Calculated results with some random noise added

According to approximate hybrid DFT (HSE06), a F_O-Hf_Al pair in sapphire (alumina) (remark: some electrons of F_O–Hf_Al(-3) may be the host's own; some electrons of F_O–Hf_Al(-4) may be the host's own) has a (−4/−3) level relative to the valence band maximum of 8.36 eV.

According to approximate hybrid DFT (HSE06), an Al_Hf-H_i pair in monoclinic hafnium oxide has a (−2/0) level relative to the valence band maximum of 4.84 eV.